K2HgCl4·H2O (space group Pbam), at 300 K
functional: ML-r²SCAN+rVV10
lattice thermal conductivity κ_pure of isotopically pure material: 0.63 W/m·K